Task: estimate the ML-r2SCAN result for Ti4FeAs3 [P63/mmc].
Answer: G 67 GPa

Task: estimate the ML-r2SCAN result for orthorhombic Zn6FeTi5 [No. 55].
Answer: G 54 GPa

Task: estimate the ML-r2SCAN result for MgAl2TiO6 [R3].
Answer: G 120 GPa

Q: What does ML-r2SCAN give for tetragonal Y3Rh [No. 82]?
A: The G is 17 GPa.

Q: What does ML-r2SCAN give for AmAg9Pd12Rh3 [I4/mmm]?
A: The G is 44 GPa.

Q: What does ML-r2SCAN+rVV10 give for cubic OsMg2Ge [No. 225]?
A: The G is 37 GPa.

Task: estimate the ML-r2SCAN result for cubic Zn2CaSr [No. 225].
Answer: G 21 GPa

Q: What does ML-r2SCAN+rVV10 give for SrCdZn2S4 [I-42m]?
A: The G is 17 GPa.

Task: estimate the ML-r2SCAN result for SrSi(PO4)2 [C2/m].
Answer: G 68 GPa

Q: What does ML-r2SCAN+U give for triclinic Al2MnNiO6 [No. 2]?
A: The G is 117 GPa.

Task: estimate the ML-r2SCAN result for monoclinic GaCa3N3 [No. 14].
Answer: G 53 GPa

Task: estimate the ML-r2SCAN result for trigonal PdFe2TiTaHf [No. 165].
Answer: G 67 GPa

Task: estimate the ML-r2SCAN+rVV10 result for orthorhombic Rh3PtLa9C13 [No. 71].
Answer: G 48 GPa

Task: estimate the ML-r2SCAN result for cubic Sc2Mg3SiO8 [No. 215].
Answer: G 78 GPa

Task: estimate the ML-r2SCAN result for orthorhombic NiY2Tb [No. 63].
Answer: G 21 GPa

Q: What does ML-r2SCAN give for Ca4Sb2O9 [C2]?
A: The G is 53 GPa.

Task: estimate the ML-r2SCAN result for Ba3Zn3Ga3Ni3Pd5 [P4mm].
Answer: G 23 GPa

Q: What does ML-r2SCAN give for rhombohedral Ra3AcBi3O9 [No. 148]?
A: The G is 22 GPa.

Q: What does ML-r2SCAN give for orthorhombic SnCd2MgSe4 [No. 63]?
A: The G is 14 GPa.

Q: What does ML-PBEsol give for orthorhombic Ti3CaO4 [No. 65]?
A: The G is 109 GPa.

Q: What does ML-PBEsol give for tetragonal TiGaN2 [No. 141]?
A: The G is 144 GPa.

Task: estimate the ML-r2SCAN result for tetragonal Ir3Cu7 [No. 129].
Answer: G 76 GPa

Task: estimate the ML-r2SCAN result for rhombohedral Mn2NaTe4 [No. 166].
Answer: G 12 GPa

Task: estimate the ML-r2SCAN result for Rh2MnPb [Fm-3m].
Answer: G 50 GPa